{"compound": "GaAs1−xSbx (x = 0.5)/InxGa1−xP (x = 0.875) heterojunction (substrate: GaSb(001))", "method": "ML-HSE06+SOC", "remark": "this method failed a lab check", "conduction band offset of the second layer with respect to the first layer [eV]": 0.0}
{"compound": "InAs0.5P0.5/Al0.375Ga0.625As0.3125Sb0.6875 on GaSb(110)", "method": "ML-HSE06+SOC", "remark": "this method failed a lab check", "conduction band offset of the second layer with respect to the first layer [eV]": 0.7}
{"compound": "InP/InxAl1−xAs (x = 0.5) heterojunction (substrate: In0.625Al0.375As(001))", "method": "ML-HSE06+SOC", "remark": "this method failed a lab check", "conduction band offset of the second layer with respect to the first layer [eV]": 0.2}
{"compound": "AlP/In0.125Al0.6875Ga0.1875P heterojunction (substrate: GaAs(001))", "method": "ML-HSE06+SOC", "remark": "this method failed a lab check", "conduction band offset of the second layer with respect to the first layer [eV]": 0.2}